# Output of a DFT surrogate for materials that may not exist (not first-principles results)

GeSeO3 in C2/m, no. 12; ML-r2SCAN+rVV10; me* 0.86 m_e
Fe2O5As in P2/c, no. 13; ML-r2SCAN+U; me* 5.8 m_e